Surrogate-model predictions

Formula & Space group & Case & Functional & E$_{bind}$ for p-type limit, E$_{F}$ = E$_{v}$ (energy cost of separating the pair) [eV] \\
\hline
3C-SiC & F-43m & As on Si's site next to Sn on Si's site & estimated HSE06 & -0.05 \\